A fitted model's guesses for real and hypothetical materials

With ML-DFT (r2SCAN), we obtain for amorphous B80Ti12Sc8 oxide (remark: a learned potential made the glass) an energy of formation of -2.8 eV/atom.
Calculations on a-Ta₅Ge₁₄Sb₄₉Te₃₂ with ML-r2SCAN+D3 (remark: a learned potential made the glass) yield an energy of formation of 0.0 eV/atom.